monoclinic GaAl7N8 [#8], substitutional silicon on the gallium site by ML-r2SCAN with HSE06 band edges (remark: further charges may be stable) => (1+/0) thermodynamic transition level above the valence band edge 5.19 eV
tetragonal FrAg3Br4 [#121] by ML-r2SCAN+rVV10 => electron effective mass 0.28 m0